Estimates for ideal, clean interfaces

[ML-predicted r2SCAN+rVV10] film of Ti₃SiC₂(0001) on Ti₆O(101̄0): separation work = 4.57 J m⁻²
[ML-predicted r2SCAN+rVV10] film of MgTiO₃(011̄2) on NaMgF₃(010): separation work = 1.6 J m⁻²
[ML-predicted r2SCAN+rVV10] film of WB(112) on ZnSe₂(100) (remark: this method failed a lab check: work of separation): separation work = 2.1 J m⁻²
[ML-predicted r2SCAN+rVV10] Be(0001) on an Al₂SiO₅(101) substrate (remark: this method failed a lab check: a work of adhesion's change between two substrates): ideal work of separation (W_sep) = 1.04 J m⁻²
[ML-predicted r2SCAN+rVV10] film of ZrSi₂(021) on Zr₂Si(211): separation work = 3.13 J m⁻²
[ML-predicted r2SCAN+rVV10] film of K₃OI(110) on K₃AuO(110): separation work = 0.77 J m⁻²
[ML-predicted r2SCAN+rVV10] film of ScPt₃(100) on Ba₂PdF₆(100) (remark: this method failed a lab check: work of separation): separation work = 1.55 J m⁻²
[ML-predicted r2SCAN+rVV10] film of AgGaSe₂(101) on OsSb₂(010): separation work = 0.75 J m⁻²
[ML-predicted r2SCAN+rVV10] film of Zr₂N₂S(0001) on hexagonal GaN(0001)A: separation work = 3.02 J m⁻²
[ML-predicted r2SCAN+rVV10] Ni(001) on Ta-ended Ta2N(0001) (ε-Fe2N structure) (remark: this method has passed no lab check, and failed one on pairs that react): ideal work of separation (W_sep) = 5.65 J m⁻²
[ML-predicted r2SCAN+rVV10] film of Li(110) on CrO₂(110): separation work = 3.44 J m⁻²
[ML-predicted r2SCAN+rVV10] P-6m2 ZrTe(10-11) on Cmcm ScSi(010): separation work = 2.13 J m⁻²
[ML-predicted r2SCAN+rVV10] P6/mmm TiB2(10-11) on Fm-3m Pt(110): separation work = 4.69 J m⁻²
[ML-predicted r2SCAN+rVV10] Sb(0001) on B-ended MoB2(0001) (rhombohedral MoB2 structure) (remark: this method has passed no lab check, and failed one on pairs that react): ideal work of separation (W_sep) = 0.82 J m⁻²
[ML-predicted r2SCAN+rVV10] film of TiSi₂(021) [Cmcm] on YMg(110): separation work = 2.69 J m⁻²
[ML-predicted r2SCAN+rVV10] film of Zr₂Ni(211) on MgI₂(0001) (remark: this method failed a lab check: work of separation): separation work = 0.43 J m⁻²